{"compound": "RbAgSe4", "space_group": "P212121", "system": "N on Se's site", "method": "ML-r²SCAN+rVV10 with HSE06 band edges", "remark": "further charges may be stable", "(−/0) defect level above the top of the valence band [eV]": 1.14}